Surrogate-model predictions for known or invented materials (not simulated directly)

When Pt2SnSeRu (P21/m) is calculated with ML-hybrid DFT (HSE06), the estimated VBM–CBM gap is 0.0 eV.
When orthorhombic GeF2(101) covered by rhombohedral KNdTe2(10-14) is calculated with ML-r2SCAN+rVV10 with HSE06 band edges (remark: 4f levels left out), the VBO (film relative to the substrate) is 2.4 eV.
We ran ML-r2SCAN+rVV10 on amorphous Si0.51Te0.45Ti0.04Ox (remark: a learned potential made the glass) and found that its mass per unit volume is 4.0 g/cc.
When In0.1875Ga0.8125P0.8125Sb0.1875/Si0.625Ge0.375 on Ge(110) is calculated with ML-HSE06 + SOC (remark: this method failed a lab check), the CBO (second layer relative to the first layer) is -0.5 eV.
When Bi2SeO3 (P3m1, No. 156) (300 K) is calculated with ML-r2SCAN+rVV10, the κ_lat without phonon-isotope scattering is 1.7 W/m-K.
When Ti2N2Se (P63/mmc) is calculated with ML-DFT (r2SCAN), the compression modulus is 170 GPa.
We ran ML-DFT (r2SCAN) on the neutral O vacancy in Sc4CO4 (Cmc2_1, No. 36) (in the oxygen-rich limit) and found that its formation enthalpy is 6.5 eV.
We ran ML-DFT (r2SCAN) on V7CrGa4N4 (11-21) (P6_3mc, No. 186) and found that its work function is 4.1 eV.
We ran ML-hybrid DFT (HSE06) on Rb3K3PbF8 (R-3m, No. 166) and found that its estimated VBM–CBM gap is 5.7 eV.
When ScPdAs (Pnma) is calculated with ML-hybrid DFT (HSE06), the estimated VBM–CBM gap is 0.0 eV.
When Mn3Pt on an a-HfO2 substrate, interfacial oxygen 7 nm⁻² is calculated with ML-DFT (r2SCAN) (remark: a learned potential made the glass), the unrelaxed work of separation is 2.8 J m-2.
We ran ML-DFT (r2SCAN) on Se2Pt2Zn15 (R-3m) and found that its estimated VBM–CBM gap is 0.0 eV.